Machine-learning estimates, not calculations

polar orthorhombic HfO2, Y on Hf moving with a neighbouring V_Hf in the -5 charge state by ML-r2SCAN → activation energy for migration 2.89 eV
alpha-quartz SiO2 (space group P3221), Fe on Si's site next to interstitial K by ML-predicted HSE06 (remark: shallow levels aren't counted) → location of ε(+1/0) above the valence band edge 1.32 eV
β-Ga2O3, Ge-on-Ga substitution directly beside interstitial Na by estimated HSE06 → binding energy (attraction positive) for Ge_Ga(+1) + Na_i(+1) + 2 e⁻ → Ge_Ga–Na_i(0) -0.05 eV
bixbyite Sc2O3, Zr_Sc substitutional defect and Sn on the Sc sublattice side by side by estimated HSE06 (remark: shallow levels aren't counted) → ε(+2/0) − E_V 4.05 eV
ZrSiO4, -1 state of I_O–V_O pair, zircon-type by estimated HSE06 → energy barrier for diffusion (excluding formation) 4.46 eV
quartz-type GeO2, P in interstitial configuration with charge +1 by surrogate r2SCAN → rate-limiting migration barrier 1.35 eV
alpha-Al2O3 (space group R-3c), Mg substituting for Al and the Si-on-O substitution side by side by ML-predicted HSE06 → charge-neutral pair binding energy 3.11 eV
monoclinic ZrO2, fluorine on the oxygen site next to tungsten on the zirconium site by surrogate HSE06 (remark: shallow levels aren't counted) → transition level above valence band (0/-1) 5.05 eV
bulk 2H-WS2, substitutional Mo on the W site adjacent to Ni at an interstitial site by surrogate HSE06 → binding energy (Fermi level at the conduction band's bottom) -0.06 eV
4H-SiC (space group P63mc), Sb_Si-Cu_i complex by surrogate HSE06 → binding energy (positive if they attract) (between neutral defects) 1.21 eV
rock-salt MgO, complex of substitutional Be on the Mg site and an interstitial O atom at nearest-neighbour separation by surrogate HSE06 (remark: shallow levels aren't counted) → (0/-2) level measured from the valence band maximum 4.35 eV
wurtzite GaN, Si at a N site paired with Zn at a Ga site by ML-predicted HSE06 → charge-conserving binding energy for Si_N(+3) + Zn_Ga(0) + h⁺ → Si_N–Zn_Ga(+4) 4.18 eV
zinc-blende SiGe, substitutional In on the Ge site and P occupying one Si site on neighbouring sites, an ordered alloy by ML-HSE06 → binding energy (positive if they attract) (Fermi level at the conduction band's bottom) 0.72 eV
bulk hexagonal BN, F_N substitutional defect and the Mg_B substitutional defect side by side by ML-predicted HSE06 (remark: shallow levels aren't counted) → +1/0 level, VBM-referenced 3.79 eV
A-La2O3, one Be atom in place of a host La atom in the first coordination shell of Sr substituting for La by ML-estimated HSE06 → binding energy (positive if they attract) (Be_La(+1) + Sr_La(-1) → Be_La–Sr_La(0)) 0.5 eV
beta-Si3N4, Ga on Si's site next to interstitial H by ML-HSE06 → fixed-charge binding energy (q = -2) -0.46 eV